Within ML-r2SCAN+rVV10 with HSE06 band edges, single-layer WSe2 supported on ZrSiS (remark: this method failed a lab check) is found to have a barrier height ΦBn of 1.35 eV. Within ML-r2SCAN+rVV10 with HSE06 band edges, single-layer PdS2 supported on PdBi2 (remark: this method failed a lab check) is found to have a barrier height ΦBn of 0.40 eV.